Calculated results with some random noise added

Within approximate HSE06, the (V_Hf–V_O) defect complex in ferroelectric orthorhombic HfO₂ (remark: the host may rearrange around v_Hf–v_O(+1); the host may rearrange around v_Hf–v_O(0)) is found to have a transition level ε(+/0) measured from the VBM of 1.8 eV.
The point defect V_Al in 2H-AlN was studied in approximate HSE06 (remark: v_Al can rearrange into a lower defect), where its transition level ε(-/2-) measured from the VBM equals 2.04 eV.
Within approximate HSE06, F on N's site next to F on N's site in wurtzite GaN [P63mc] is found to have a transition level ε(2+/0) measured from the VBM of 2.52 eV.